Crystal  Space group  System  Functional  Remark  Result
trigonal Co7InS3O9F11  No. 156  at 300 K  ML-r2SCAN+U  -  lattice thermal conductivity without isotope scattering 2.2 W m-1 K-1
Al16SiSb15  I-43m  -  ML-DFT-r2SCAN  -  predicted E_g 0.0 eV
hexagonal Fe2ScGe  No. 194  -  ML-DFT-PBEsol  -  bulk modulus K 133 GPa
rhombohedral AgPt3Ba8  No. 166  (01-18) surface plane  ML-DFT-r2SCAN  -  specific surface energy 0.3 J m-2
Al0.0625Ga0.9375As0.4375Sb0.5625/In0.25Al0.75As0.875Sb0.125 interface, coherently strained to (001)-oriented In0.375Al0.625As  -  -  ML-HSE06+SOC  this method failed a lab check  VBO (first layer relative to the second layer) 0.7 eV
trigonal VMnTlO6  No. 149  -  ML-DFT-HSE06  -  predicted E_g 2.2 eV
CdS  P63mc  C on S's site, in the growth that favours it most  ML-r2SCAN+rVV10 with HSE06 band edges  further charges may be stable  defect formation energy with E_F halfway between the VBM and CBM 4.6 eV
cubic boron nitride  No. 216  H interstitial (H_{i}), in the growth that favours it most  ML-r2SCAN with HSE06 band edges  further charges may be stable  defect formation energy with E_F halfway between the VBM and CBM 5.0 eV